ML-DFT-r2SCAN gives largely disordered Sc₃Mo on a-HfSiO₄ (remark: a learned potential made the glass) a work of separation W_sep without relaxation of 3.82 J m⁻².
ML-r2SCAN+rVV10 predicts that silicon calcium boron oxynitride glass (Ca/(Si+Ca+B) = 0.16, B/(Si+Ca+B) = 0.06, N/(N+O) = 0.2) (remark: a learned potential made the glass) has a modulus of elasticity in tension of 86 GPa.
ML-DFT-r2SCAN predicts that Y4PdPSe2 in P2/m has a plasma frequency ω_p of 2.67 eV.
ML-r2SCAN+rVV10 gives monolayer HfS2 on PdTe2 an ideal work of separation (unrelaxed) of 0.24 J m⁻².
ML-DFT-HSE06 predicts that an O vacancy defect (Va(O)) in O13 Ti2 V4 in No. 12 (remark: further charges may be stable) has a (0/1+) charge transition level above the VBM of 1.97 eV.
ML-GW (G0W0@HSE06) gives Ag2 Ge1 O3 Se1 Zn1 in No. 2 an estimated band gap E_g of 2.05 eV.
ML-r2SCAN+rVV10 with HSE06 band edges gives Sr₂GeSe₄(010) contacted by terbium(0001) (remark: this method failed a lab check; 4f levels left out) a Schottky barrier Φ_n of 0.30 eV.
ML-r2SCAN with HSE06 band edges gives RuSb on AlGaN2(0001) (remark: this method failed a lab check) a Schottky barrier Φ_n of 1.11 eV.
ML-r2SCAN+rVV10 with HSE06 band edges gives a bismuth(0001)/silica(101) (α-cristobalite type) stack a Schottky barrier Φ_n of 3.53 eV.
ML-DFT-r2SCAN predicts that non-crystalline Ni₀.₄₆Co₀.₂₁B₀.₁₈P₀.₁₅ (remark: a learned potential made the glass; the modulus is about 15% above a fully relaxed glass's) has a modulus of elasticity in tension of 146 GPa.
ML-PBEsol + SOC gives Ba9Mn4Cr2Sn12 in Pnnn a resistivity ρ at 300 K of 207 micro-ohm cm.
ML-r2SCAN+rVV10 gives amorphous Si91Ca9 oxynitride with 25% N (remark: a learned potential made the glass) a formation energy E_f of -2.45 eV/atom.
ML-r2SCAN+rVV10 predicts that hafnium lanthanum oxynitride glass (La/(Hf+La) = 0.22, N/(N+O) = 0.76) (remark: a learned potential made the glass) has a modulus of elasticity in tension of 136 GPa.
ML-DFT-r2SCAN gives molybdenum dissolved at low concentration in Ga (elemental gallium) in No. 191 a ΔH_sol (elemental solute reference) of 0.40 eV.
ML-r2SCAN+rVV10 predicts that Al₀.₃₄B₀.₂₄Si₀.₂₃Ca₀.₁₉O₁.₅₂ glass (remark: a learned potential made the glass) has a ρ of 2.59 g/cm³.
ML-r2SCAN+rVV10 gives Cs4 Ge3 Se9 Zn1 in No. 7 a formation energy from the elements of -0.92 eV/atom.